formula	space group	method	modulus of rigidity (G) [GPa]
In1 La1 S1 Zn2	I-4m2	ML-r2SCAN	33.6
As2 Sb4 Se3	P-3m1	ML-r²SCAN+D4	23.9
BaNi2Al9	P6/mmm	ML-r2SCAN	52
Pu2B3C2	Cmmm	ML-r2SCAN	86